Machine-learning estimates, not calculations

monoclinic HfO2, complex of an In_Hf substitution and Si replacing an O atom by surrogate HSE06 -> binding energy in the neutral charge state 3.24 eV
baddeleyite (ZrO2), N substituting for O in the first coordination shell of a single Fe atom replacing Zr by surrogate HSE06 -> complex binding energy for total charge +6 0.44 eV
3C-SiC, B at a C site next to Ge replacing a Si atom by ML-estimated HSE06 -> binding energy with pair and constituents neutral 0.2 eV
germanium, first-neighbour pair formed by the Li_i defect and P occupying one Ge site by ML-predicted HSE06 -> binding energy (positive if they attract) (P_Ge(+1) + Li_i(+1) + 2 e⁻ → P_Ge–Li_i(0)) 0.02 eV
wurtzite AlN in P63mc, Sn on Al's site next to a vacancy of N by estimated HSE06 -> binding energy (positive if they attract) (Sn_Al(+1) + v_N(+1) → Sn_Al–v_N(+2)) 0.47 eV
β-Si3N4, Te_N substitutional defect and O on the N sublattice side by side by estimated HSE06 -> binding energy of the +2 complex -0.29 eV
wurtzite ZnO in P63mc, Ta_Zn substitution paired with interstitial zinc by ML-HSE06 -> binding energy (positive if they attract) (between neutral defects) 0.11 eV
wurtzite GaN in P63mc, Na_Ga-Zn_Ga complex by ML-predicted HSE06 -> binding energy (positive if they attract) (Na_Ga(-1) + Zn_Ga(-1) → Na_Ga–Zn_Ga(-2)) -0.09 eV
anatase TiO2 in I41/amd, nearest-neighbor pair of a F interstitial and Li in place of one Ti atom by ML-predicted HSE06 -> charge-conserving binding energy for Li_Ti(-3) + F_i(-1) → Li_Ti–F_i(-4) 0.18 eV
θ-Al2O3 in C2/m, nearest-neighbour configuration of the Br_O substitutional defect and Co at an interstitial site by ML-HSE06 -> binding energy (positive if they attract) (Br_O(+1) + Co_i(+2) → Br_O–Co_i(+3)) -1.03 eV
monoclinic Ga2O3, nearest-neighbor pair of a Li interstitial and an extra, interstitial Li atom by estimated HSE06 -> binding energy (positive if they attract) (between neutral defects) -0.19 eV
alpha-quartz SiO2 in P3221, vacancy on the O sublattice next to the Cu_i defect by surrogate HSE06 -> binding energy of the complex formed via v_O(+2) + Cu_i(+2) → v_O–Cu_i(+4) -2.41 eV
rutile GeO2, Mn on Ge's site next to Zn on Ge's site by ML-estimated HSE06 -> stabilization energy of the pair in Mn_Ge(+1) + Zn_Ge(0) → Mn_Ge–Zn_Ge(+1) 0.98 eV
zinc-blende GaAs in F-43m, Lu replacing a Ga atom beside a Ca_Ga substitution by ML-predicted HSE06 -> binding energy (positive if they attract) (Fermi level at the valence band's top) 0.03 eV
c-Si, Be on Si's site next to Cl on Si's site by estimated HSE06 -> binding energy (positive if they attract) (Be_Si(-2) + Cl_Si(+2) → Be_Si–Cl_Si(0)) 2.47 eV
HfZrO4 in Pc, W in place of one Hf atom beside substitutional Fe on the Zr sublattice, an ordered alloy by ML-predicted HSE06 -> binding energy for Fe_Zr(+1) + W_Hf(+2) → Fe_Zr–W_Hf(+3) -0.22 eV
zircon (ZrSiO4), Ba at a site normally held by Si as a nearest neighbour of Sc at a site normally held by Si by estimated HSE06 -> binding energy (positive if they attract) (Ba_Si(-1) + Sc_Si(-1) → Ba_Si–Sc_Si(-2)) -0.01 eV
tetragonal SrTiO3, complex of In at a Sr site and a P_Ti substitution by surrogate HSE06 -> binding energy for all-neutral constituents 0.24 eV